Estimates, from a fitted model

Columns: ML-estimated fundamental gap [eV]; ML-estimated formation enthalpy [eV per atom]
Yb₂MnNiO₆ (ytterbium manganese nickel oxide): 1.58 -2.69
Ta₂MoCl₂O₁₁: 3.33 -1.62
Ba₂ZnCu₂Se₅ (barium zinc copper selenide): 1.33 -1.17
P-43m CsAg3TiSe4: 1.72 -0.75
CsLa₀.₉₇Bi₀.₀₃W₃O₈: 0.90 -2.47
Cs₃Al₃Si₇Se₂₀: 2.93 -0.92
NaCd₀.₇₅Mg₀.₂₅H₄SO₆F: 5.80 -1.62
Sr₇SiAg₂TeSe₉: 2.17 -1.65
P1 Bi₁₄O₂₀(SO₄): 3.07 -1.30
Rb₂Sn₀.₉₆C₀.₀₄I₆: 1.34 -0.97
ZnGa0.66Al1.34O4: 5.77 -2.79
Ga₀.₃B₀.₇N: 5.32 -1.04
SrTi₀.₉Hf₀.₁O₃ (strontium titanium hafnium oxide): 3.25 -3.48
C0.92B0.08: 3.65 0.04
PbAl₂S₄ (lead aluminum sulfide) (Fd3̄m): 2.65 -1.10
CsPrSe₂O₈: 4.71 -1.80